Machine-learning estimates, not calculations

polar orthorhombic HfO2, W on Hf's site next to interstitial Cr by ML-HSE06 (remark: shallow levels aren't counted) -> energy of the +3/+2 transition above the valence band top 2.71 eV
monoclinic ZrO2 (space group P21/c), first-neighbour pair formed by a single Ba atom replacing Zr and N substituting for O by estimated HSE06 (remark: shallow levels aren't counted) -> position of the 0/-1 level above the VBM 2.24 eV
2H-MoS2 (space group P63/mmc), Zn_Mo-V_Mo complex by estimated HSE06 (remark: shallow levels aren't counted) -> -1/-2 level, VBM-referenced 0.72 eV
3C-SiC (space group F-43m), nearest-neighbor pair of W substituting for Si and P substituting for C by surrogate HSE06 (remark: shallow levels aren't counted) -> thermodynamic +3/+2 level above the valence band 0.59 eV
rutile SnO2, Zr on Sn's site next to a vacancy of Sn by ML-HSE06 (remark: shallow levels aren't counted) -> E(-3/-4) − E_VBM 2.6 eV
quartz-type GeO2, complex of Si replacing a Ge atom and interstitial C by estimated HSE06 (remark: shallow levels aren't counted) -> +1/0 thermodynamic level (from VBM) 3.42 eV
InGaZnO4 (space group P2/m), Na on the Ga sublattice and substitutional W on the Zn site side by side, an ordered alloy by estimated HSE06 (remark: shallow levels aren't counted) -> thermodynamic charge transition level (+1/0) from the valence band 2.7 eV
2H-AlN, Mg_Al substitution paired with a Mn interstitial by ML-HSE06 (remark: shallow levels aren't counted) -> position of the +2/+1 level above the VBM 1.34 eV
CaF2 (space group Fm-3m), Ga on Ca's site next to interstitial F by ML-estimated HSE06 (remark: shallow levels aren't counted) -> transition level for +1/0 relative to the VBM 1.29 eV
hexagonal GaN, interstitial N atom and the Be-on-Ga substitution side by side by surrogate HSE06 (remark: shallow levels aren't counted) -> transition level above valence band (0/-1) 2.65 eV
beta-Si3N4, phosphorus at a silicon site paired with tin at a silicon site by ML-estimated HSE06 (remark: shallow levels aren't counted) -> thermodynamic -3/-5 level above the valence band 5.63 eV
bixbyite In2O3 (space group Ia-3), Ca on In's site next to Li on In's site by estimated HSE06 (remark: shallow levels aren't counted) -> location of ε(-1/-2) above the valence band edge 1.67 eV